Surrogate-model predictions

Calculations on a complex of tantalum at a zirconium site and a W_Si substitution in ZrSiO4 in I41/amd with ML-HSE06 (remark: shallow levels aren't counted) yield a transition level for -2/-3 relative to the VBM of 6.34 eV. Calculations on P substituting for Zn and Sc on the Zn sublattice side by side in wurtzite ZnO in P63mc with ML-predicted HSE06 (remark: shallow levels aren't counted) yield a E(+4/+2) − E_VBM of 1.27 eV. Calculations on a nearest-neighbor pair of an extra, interstitial sodium atom and a Sc_Hf substitution in monoclinic HfO2 with ML-HSE06 (remark: shallow levels aren't counted) yield a transition level above valence band (0/-1) of 5.69 eV. Calculations on Sr on the La site next to a Ta atom occupying a La site in hexagonal La2O3 with ML-predicted HSE06 (remark: shallow levels aren't counted) yield a transition level for -1/-3 relative to the VBM of 5.13 eV. With ML-estimated HSE06, we obtain for an extra, interstitial copper atom next to a sodium atom at an interstitial site in alpha-Al2O3 in R-3c (remark: shallow levels aren't counted) a ε(+2/0) referenced to the valence band edge of 6.52 eV. Calculations on Li at an In site beside Ag on the Zn site in InGaZnO4 in P2/m (an ordered alloy) with ML-estimated HSE06 (remark: shallow levels aren't counted) yield a ε(-1/-2) referenced to the valence band edge of 1.25 eV. With ML-estimated HSE06, we obtain for a substitutional S atom complexed with interstitial vanadium in c-silicon (remark: shallow levels aren't counted) a (+/0) donor level above the valence band of 0.92 eV. Calculations on Al at a site normally held by Si and Cu on the Hf sublattice on neighbouring sites in hafnon (HfSiO4) with surrogate HSE06 (remark: shallow levels aren't counted) yield a ε(0/-1) referenced to the valence band edge of 0.92 eV. With ML-HSE06, we obtain for Ga at a site normally held by Zr adjacent to the Te-on-O substitution in HfZrO4 in Pc (an ordered alloy) (remark: shallow levels aren't counted) a transition level for +3/+1 relative to the VBM of 1.68 eV. With estimated HSE06, we obtain for a nearest-neighbor pair of substitutional magnesium on the carbon sublattice and substitutional fluorine on the carbon sublattice in 4H-SiC (remark: shallow levels aren't counted) a (0/-1) level measured from the valence band maximum of 1.91 eV. With estimated HSE06, we obtain for a H atom at an interstitial site beside substitutional Ag on the Ge sublattice in SiGe, ordered as zinc blende (the real alloy is random) (remark: shallow levels aren't counted) an energy of the +1/0 transition above the valence band top of 0.04 eV. With surrogate HSE06, we obtain for the nearest-neighbour pair of one Ga atom in place of a host Si atom and the As-on-O substitution in α-quartz SiO2 in P3221 (remark: shallow levels aren't counted) a +2/+1 charge-state transition energy above the VBM of 1.5 eV. Calculations on the Zn_W-V_W pair in bulk 2H-WS2 with ML-predicted HSE06 (remark: shallow levels aren't counted) yield a thermodynamic 0/-1 level above the valence band of 0.31 eV. Calculations on F on O's site next to a vacancy of Mg in rock-salt MgO with ML-estimated HSE06 (remark: shallow levels aren't counted) yield a E(+1/0) − E_VBM of 0.35 eV. Calculations on aluminum on the titanium site paired with silicon at an oxygen site in anatase TiO2 with ML-estimated HSE06 (remark: shallow levels aren't counted) yield a transition level above valence band (-1/-2) of 3.37 eV. With surrogate HSE06, we obtain for B on the N sublattice adjacent to one Zn atom in place of a host B atom in h-BN (remark: shallow levels aren't counted) a +2/+1 thermodynamic level (from VBM) of 1.23 eV. Calculations on Sb on Ga's site next to Sn on Ga's site in zinc-blende GaAs with ML-estimated HSE06 (remark: shallow levels aren't counted) yield a (+2/+1) level measured from the valence band maximum of 1.28 eV. Calculations on the As_N-V_Al complex in wurtzite AlN in P63mc with ML-predicted HSE06 (remark: shallow levels aren't counted) yield a +3/+2 level relative to the VBM of 1.22 eV. Calculations on an Al atom occupying a Zr site paired with a Se_O substitution in monoclinic ZrO2 with ML-estimated HSE06 (remark: shallow levels aren't counted) yield a ε(+5/+3) referenced to the valence band edge of 0.64 eV. Calculations on the Bi_Ge-Cr_i pair in diamond-cubic Ge with ML-estimated HSE06 (remark: shallow levels aren't counted) yield a location of ε(+2/+1) above the valence band edge of 0.37 eV. Calculations on a Be_Mo substitution paired with an In_Mo substitution in bulk 2H-MoS2 with estimated HSE06 (remark: shallow levels aren't counted) yield a ε(-2/-3) referenced to the valence band edge of 1 eV. With ML-predicted HSE06, we obtain for As on the O site next to Ti at a Si site in Si2N2O in Cmc21 (remark: shallow levels aren't counted) a transition level above valence band (+1/0) of 1.41 eV. Calculations on a carbon interstitial neighboring a vanadium interstitial in rhombohedral LAO with ML-estimated HSE06 hybrid DFT (remark: shallow levels aren't counted) yield a transition level above valence band (+6/+3) of 1.81 eV. Calculations on a nearest-neighbor pair of a Cl atom at an interstitial site and a Ca atom occupying a Ga site in beta-Ga2O3 in C2/m with ML-predicted HSE06 (remark: shallow levels aren't counted) yield a +2/+1 level, VBM-referenced of 0.35 eV. Calculations on F on As's site next to interstitial H in In0.5Ga0.5As, with In and Ga in alternate (001) planes (the real alloy is mostly random) with surrogate HSE06 (remark: shallow levels aren't counted) yield a thermodynamic +3/+1 level above the valence band of 0.01 eV. Calculations on Al occupying one Sn site as a nearest neighbour of the Se-on-O substitution in rutile SnO2 with ML-HSE06 (remark: shallow levels aren't counted) yield a ε(+5/+3) − E_V of 0.42 eV. Calculations on the Cu_i-Cu_i complex in C-type Y2O3 with estimated HSE06 (remark: shallow levels aren't counted) yield a transition level above valence band (0/-2) of 5.19 eV.